Estimated by a model fitted to DFT

ML-HSE run on HfZrO₄ in No. 7, In incorporated on the Hf sublattice neighboring Ta incorporated on the Hf sublattice, an ordered alloy finished: complex binding energy for In_Hf⁰ + Ta_Hf¹⁺ → (In_Hf–Ta_Hf)¹⁺ (positive = bound) = 0.1 eV
ML-predicted HSE run on 2H-MoS₂, P incorporated on the Mo sublattice neighboring Si incorporated on the Mo sublattice finished: complex binding energy for P_Mo⁰ + Si_Mo⁰ → (P_Mo–Si_Mo)⁰ (positive = bound) = 0.33 eV
ML-predicted HSE run on zircon-type HfSiO₄, Ge incorporated on the Hf sublattice neighboring Y incorporated on the Hf sublattice finished: complex binding energy for n-type limit, E_F = E_c (positive = bound) = -0.49 eV
ML-estimated HSE run on beta-Si₃N₄, I incorporated on the N sublattice neighboring Sn incorporated on the Si sublattice finished: complex binding energy for I_N⁰ + Sn_Si⁰ → (I_N–Sn_Si)⁰ (positive = bound) = 2.01 eV
surrogate HSE run on HfO₂ in No. 29, O on the Hf site neighboring the Cr interstitial finished: complex binding energy for Fermi level at the host's own trapped hole's level (positive = bound) = -0.05 eV
ML-predicted HSE run on 4H-SiC in No. 186, Cr incorporated on the Si sublattice neighboring Ga incorporated on the Si sublattice finished: complex binding energy for Cr_Si⁰ + Ga_Si¹⁻ → (Cr_Si–Ga_Si)¹⁻ (positive = bound) = 0.07 eV
surrogate HSE run on MgO in No. 225, Cd incorporated on the Mg sublattice neighboring the Na interstitial finished: complex binding energy for neutral pair from neutral constituents (positive = bound) = 0.77 eV
ML-estimated HSE run on cubic diamond (C), substitutional O dopant neighboring the K interstitial finished: complex binding energy for O_C¹⁺ + Kᵢ¹⁺ → (O_C–Kᵢ)²⁺ (positive = bound) = 0.15 eV